compound; symmetry; functional; total infrared absorption intensity [km/mol]
BaMgSnTe₃; P2₁/m; ML-r2SCAN+rVV10 and r2SCAN; 1518